Every entry in this file is a machine-learned estimate of what the listed functional would return, not a calculated or measured result. Some random noise has been added.

The surrogate HSE06 functional places the interstitial trapping energy for diamond cubic Si (Fd-3m) containing a single Cr interstitial attached to the dopant-decorated vacancy Te3V (remark: all defects neutral) at 1.3 eV.
Evaluating the E$_b$ (neutral defects, isolated defects minus complex) for the La-Nb pair ($\mathrm{La_{Ge}}$–$\mathrm{Nb_{Ge}}$) in diamond-cubic germanium with surrogate HSE06 gives 2.7 eV.
The surrogate HSE06 number for the binding energy Eb for neutral pair from neutral constituents (energy released on pairing) of Ca on Si's site next to interstitial S in diamond cubic Si (Fd-3m) is 2.9 eV.
Note on a complex of a substitutional Sr dopant and a Ti interstitial defect in Ge (germanium): binding energy (positive if they attract) (between neutral defects) with surrogate HSE06 is 2.2 eV.
For a system consisting of Sr on Ge's site next to interstitial Sc in zinc-blende SiGe (F-43m, an ordered alloy), the surrogate HSE06 E_bind (positive = bound) for neutral defects is 2.78 eV.
Going by surrogate HSE06, the binding energy of the complex for neutral defects (positive if bound) for a Ru–W defect pair (Ru_i–W_Ge) in zinc-blende SiGe (alloy in an ordered configuration) should be about 1.7 eV.
Question: For the (S_i–Ga_Ge) defect complex in zinc-blende SiGe (F-43m, ordered arrangement of the alloy atoms), what is the association energy (neutral pair from neutral constituents, positive if bound) in surrogate HSE06? Answer: 0.8 eV.
For a nearest-neighbor Ba$_{Si}$–Hf$_{Si}$ pair in zinc-blende SiGe (ordered alloy phase), the binding energy of the complex for neutral pair from neutral constituents (positive if bound) at the surrogate HSE06 level of theory is about 0.98 eV.
At the surrogate HSE06 level, the pair binding energy (neutral defects, isolated defects minus complex) for the (Ta$_{i}$ + F$_{Ge}$) complex in diamond-cubic Ge (Fd$\bar{3}$m, no. 227) is about 2.8 eV.
Note that the surrogate HSE06 full dissociation energy (cost of separating the cluster into a vacancy and individual dopants, all neutral) for a single Bi2In2V defect in silicon-I is about 6.7 eV.
Surrogate HSE06 | the Fe interstitial held at the SnV complex in diamond-cubic Ge (Fd-3m) | sequential binding energy (energy with which the preformed neutral cluster holds one further neutral interstitial) | about 3.3 eV
Density functional theory with surrogate HSE06 puts the E_b (positive = bound) for neutral pair from neutral constituents for the Mn-Sn pair (Mnᵢ–Sn_{Ge}) in diamond-cubic Ge at -0.1 eV.
What does surrogate HSE06 give for the binding energy of the complex (> 0 is attractive) for neutral pair from neutral constituents of a Se substitutional complexed with Ag at an interstitial site (Se(Ge)–Agᵢ) in diamond-cubic Ge? about 0.6 eV.
The surrogate HSE06 neutral-interstitial binding energy for the defect in diamond-cubic Ge made by adding Mo at an interstitial site to a vacant site bordered by two Al in substitutional positions is 2.42 eV.
The short answer is that the surrogate HSE06 binding energy of the added interstitial for diamond cubic Si (Fd-3m) containing a single vanadium interstitial attached to a vacant site bordered by one As in substitutional positions (remark: all defects neutral) is 3.0 eV.
For a pair made of a ruthenium interstitial and a sulfur interstitial in diamond cubic Si (Fd3̄m), we find the surrogate HSE06 binding energy (positive if they attract) (between neutral defects) to be 0.6 eV.
The surrogate HSE06 result for the binding energy of the complex (neutral defects, energy released on pairing) of a Sc substitutional on Ge neighboring Al at an interstitial site (Sc_Ge–Al_i) in zinc-blende Si0.5Ge0.5 (long-range-ordered alloy) is 3.8 eV.
[surrogate HSE06] The binding energy of the complex (energy released on pairing) for neutral pair from neutral constituents for a complex of the Cu interstitial and the Hf interstitial in zinc blende SiGe (long-range-ordered alloy) is about 1.1 eV.
